Surrogate-model predictions

With surrogate r2SCAN+rVV10, we obtain for a film of ZrW₂(100) on Ir(110) a work of separation (WoS) of 6.5 J m⁻².
With surrogate r2SCAN+rVV10, we obtain for a film of NbIr(110) on ScNbO₄(110) (remark: this method failed a lab check: work of separation) a work of separation (WoS) of 2.21 J m⁻².
With surrogate r2SCAN+rVV10, we obtain for a film of Ni₂Ge(101) on ZrMo₂O₈(001) (remark: this method failed a lab check: work of separation) a work of separation (WoS) of 0.73 J m⁻².
Calculations on a film of Pt₂Si(101) on CoGe(110) with surrogate r2SCAN+rVV10 yield a work of separation (WoS) of 2.86 J m⁻².